Estimates, from a fitted model

Columns: ML-estimated Young's modulus [GPa]; ML-estimated formation enthalpy [eV/at.]
LiCuAsO4 = 107 -1.57
Nd2Cr4.4Fe12.6 = 146 0.02
Ca0.74Sr0.26Si2 = 88 -0.39
Ba3Zr2Se0.3S6.7 (space group P4_2/mnm) = 76 -2.13
TiGe = 196 -0.68
Zr4AlN3 = 272 -1.58
ZrRh2Pb = 151 -0.67
DyMg5 = 55 -0.05